ML-r2SCAN predicts that the (112) face of orthorhombic Sc3TiNbWC6 (Pmmm) has a surface energy of 1.74 J/m².

ML-r2SCAN+rVV10 gives PtSi (101) grown on FeAl6 (001) (remark: this method failed a lab check) a work of separation of 2.86 J/m².

ML-r2SCAN with HSE06 band edges predicts that the PdSn4/CdS (0001) contact (remark: this method failed a lab check) has an electron barrier of 0.24 eV.

ML-r2SCAN gives cubic Sr16Ca3In2Pd14 (Pm-3m) a bulk modulus of 38.6 GPa.

ML-r2SCAN+rVV10 gives amorphous (Lu2O3)0.626(SrO)0.374 (remark: a learned potential made the glass) a density of 8.05 g/cm³.

ML-r2SCAN gives Cs3BiO3 (I-43m) an estimated band gap of 3.24 eV.

ML-optB88-vdW predicts that GeS (Pnma) has an estimated band gap of 1.04 eV.

ML-r2SCAN+rVV10 predicts that MgAsTe4 (C2/m) has a shear modulus of 14.1 GPa.

an ML model of a dielectric-dependent hybrid + SOC gives β-AlIn0.25Ga0.75O3/β-In0.25Ga1.75O3 on β-Al0.75Ga1.25O3(−201) (remark: this method failed a lab check) a hole barrier from the first layer into the second of -0.20 eV.

an ML model of a dielectric-dependent hybrid + SOC gives the interface of YScO3 with Sr0.5Ca0.5Zr0.75Ti0.25O3 (substrate: LaInO3(001)) (remark: this method failed a lab check) an electron barrier from the first layer into the second of -1.88 eV.

ML-r2SCAN predicts that orthorhombic Rb2NaNbSe4 (Fddd) has a mean electron mass of 1.70 electron masses.

ML-r2SCAN predicts that Y5Sn3 on Si(111) has an interface energy of 0.24 J/m².

ML-r2SCAN+rVV10 gives Xe (110) grown on In2Ge2O7 (010) (remark: this method failed a lab check) a work of separation of 0.24 J/m².

ML-HSE06 predicts that amorphous Ge21Si9Te35Se35 (remark: a learned potential made the glass) has an estimated gap without tail states of 1.69 eV.

ML-r2SCAN+rVV10 predicts that triclinic Lu6Mg5Sc4Se20 (P1) (remark: without LO-TO splitting) has a top optical phonon of 295 cm⁻¹.

ML-r2SCAN predicts that the (100) face of cubic NF3 (P213) has a surface energy of 0.03 J/m².

ML-r2SCAN+rVV10 with HSE06 band edges predicts that Cu(111) on MgO(001) (rock salt structure) has an electron barrier of 3.74 eV.

ML-r2SCAN predicts that rhombohedral Nb3Cr2Mn7 (R-3m) has an estimated band gap of 0.00 eV.

ML-r2SCAN gives the (0001) surface of Nb3Mo2Ge3C (P63/mcm) a work function of 4.04 eV.

ML-r2SCAN+rVV10 predicts that Bi2Te2S (0001) grown on Zr2Ni (211) (remark: this method failed a lab check) has a work of separation of 2.07 J/m².

ML-r2SCAN predicts that orthorhombic Sc8Ti3Ga2O21 (Cmc21) has a mean electron mass of 7.2 electron masses.

ML-r2SCAN with HSE06's shift gives amorphous (Y2O3)0.94(Al2O3)0.06 (remark: a learned potential made the glass; this method failed a lab check) an estimated Tauc gap of 5.23 eV.

ML-r2SCAN with HSE06 band edges gives potassium at the oxygen position in alpha-LaB3O6 (in the growth limit that most favours this defect) (remark: further charges may be stable) a formation energy with Fermi level in mid gap of 3.84 eV.

ML-r2SCAN+rVV10 predicts that ZrN (100) grown on NiSi (011), coincidence cell 2 (remark: this method failed a lab check) has a work of separation of 2.19 J/m².